formula & symmetry & theory & remark & result \\
\hline
Zn3As2O6 & Pbam & ML-r²SCAN & without LO-TO splitting & highest zone-center phonon frequency 853 cm⁻¹ \\
CaNdFeO4 & I4mm, tetragonal & ML-HSE06 & without LO-TO splitting & highest zone-center phonon frequency 684 cm⁻¹ \\
Mg8RuAg2 & C2/m, monoclinic & ML-PBEsol & - & shear modulus 25.6 GPa \\
RbSr2Nb3O10 & Pmc2_1, orthorhombic & ML-HSE06 & - & estimated band gap 3.31 eV \\